Estimates, from a fitted model

Columns: ML-estimated thermal conductivity [W/(m K)]; ML-estimated heat of formation [eV/atom]
CdPTe$_3$ = 0.95, -0.19
YbYErLuGe$_4$O$_{14}$ (C2/m, monoclinic) = 3.43, -2.91
Na6MgHg3Te7 = 0.384, -0.72
Ge$_{1.25}$RuSi$_{0.75}$ = 7.1, -0.38
Dy2Te2O7 = 1.84, -2.46
Nb$_{12}$Fe$_3$Ge$_4$Te$_{14}$ = 1.37, -0.47
BiNiSeO = 2.88, -0.72
Sc$_{1.19}$Yb$_{0.81}$Si$_2$O$_7$ = 5.1, -3.52